Estimated by a model fitted to DFT

According to ML-HSE06, W on Hf's site next to interstitial Cu in HfZrO4 (space group Pc) (an ordered alloy) (remark: shallow levels aren't counted) has a 0/-1 thermodynamic level (from VBM) of 4.68 eV.
According to ML-HSE06, the nearest-neighbour pair of substitutional Mo on the Al site and Cl at a site normally held by O in alpha-Al2O3 (space group R-3c) (remark: shallow levels aren't counted) has a position of the 0/-1 level above the VBM of 6.94 eV.
At the ML-predicted r2SCAN level, mobile interstitial Sb with charge +5 in ZrO2 (tetragonal) shows a migration energy of 2.85 eV.
According to estimated HSE06, Sb substituting for Si directly beside Cu at an interstitial site in silicon (remark: shallow levels aren't counted) has a ε(+2/+1) above the valence band maximum of 0.63 eV.